Neural-network predictions for real and hypothetical materials (not calculations).

Formula, Functional, Remark, Formation energy [eV/atom]
amorphous Ge11Si10Se79, ML-r²SCAN+D3, a learned potential made the glass, -0.2